Surrogate-model predictions

estimated DFT-HSE06 run on HfO2 (Pca2_1), tellurium-copper pair (Te_O–Cu_Hf) (remark: shallow levels aren't counted) finished: transition level ε(1−/2−) measured from the VBM = 3.01 eV